* Ga6PdAu5 intermetallic in Immm: ML-r²SCAN ρ × λ (best axis) 9.4 ×10⁻¹⁶ Ω m²
* PdY6P2S3 in C2/m: ML-r²SCAN ρ × λ (best axis) 22.8 ×10⁻¹⁶ Ω m²
* actinium vanadium chromium nitride Ac6VCr3N12 in P42/mmc: ML-r²SCAN ρ × λ (best axis) 40.2 ×10⁻¹⁶ Ω m²
* scandium mercury selenide Sc6HgSe2 in P-62m: ML-r²SCAN ρ × λ (best axis) 12.8 ×10⁻¹⁶ Ω m²
* Rh2AgZn9 intermetallic in P4/mmm: ML-r²SCAN ρ × λ (best axis) 10.3 ×10⁻¹⁶ Ω m²
* Rh3PtIn4 intermetallic in I4/mmm: ML-r²SCAN ρ × λ (best axis) 9.3 ×10⁻¹⁶ Ω m²
* Pd3Sn2Ag3Al8Ba4 in P2/m: ML-r²SCAN ρ × λ (best axis) 17.7 ×10⁻¹⁶ Ω m²
* Ga3Rh2Sn intermetallic in Cmmm: ML-r²SCAN ρ × λ (best axis) 12.8 ×10⁻¹⁶ Ω m²
* Ca3Pd2Pt4Au intermetallic in Pm: ML-r²SCAN ρ × λ (best axis) 16.8 ×10⁻¹⁶ Ω m²
* In3Ga2CuAu3 intermetallic in Ima2: ML-r²SCAN ρ × λ (best axis) 10.8 ×10⁻¹⁶ Ω m²
* Sc3Mn4Si10Pt18 in C2/m: ML-r²SCAN ρ × λ (best axis) 24.8 ×10⁻¹⁶ Ω m²
* LaTe5P3 in R-3m: ML-r²SCAN ρ × λ (best axis) 67.5 ×10⁻¹⁶ Ω m²
* Nb4C3N in R-3m: ML-r²SCAN ρ × λ (best axis) 8.4 ×10⁻¹⁶ Ω m²
* terbium manganese germanide TbMn6Ge6 in P6/mmm: ML-r²SCAN ρ × λ (best axis) 30.4 ×10⁻¹⁶ Ω m²
* IrPd4Co3 intermetallic in R-3m: ML-r²SCAN ρ × λ (best axis) 7.2 ×10⁻¹⁶ Ω m²
* Sr3La8Mg3 intermetallic in C2/c: ML-r²SCAN ρ × λ (best axis) 31.9 ×10⁻¹⁶ Ω m²